Predictions of a model fitted to DFT for materials that may not exist (not calculations).

monoclinic CuIn₅Ga₈ [C2] / ML-r²SCAN+rVV10 / enthalpy of formation: 0.0 eV atom⁻¹